Calculated results with some random noise added

compound	symmetry	system	functional	remark	result
m-HfO2	-	Si on Hf's site next to Sr on Hf's site	approximate HSE06	some electrons of Si_Hf–Sr_Hf(-4) may be the host's own	transition level above valence band (-2/-4) 5.21 eV
4H-SiC	-	first-neighbour pair formed by substitutional C on the Si site and a vacant Si site	approximate HSE06	C_Si–v_Si can rearrange into a lower defect	(-1/-2) level measured from the valence band maximum 1.96 eV
α-Al2O3	R-3c	substitutional nitrogen on the oxygen sublattice paired with zirconium in place of one aluminum atom	approximate HSE06	N_O–Zr_Al(+4) may not be converged; the host may rearrange around N_O–Zr_Al(+4)	transition level above valence band (+4/+2) 0.71 eV
Ga2O3	C2/m	interstitially diffusing Al in charge state +3, β-phase	approximate r2SCAN	-	migration barrier (along [0 0 1]) 1 eV